Approximate values from a learned model for known or invented materials (not first-principles results).

rhombohedral ThCaP2 [R-3m] / ML-r²SCAN+rVV10 / ε_s: 27.1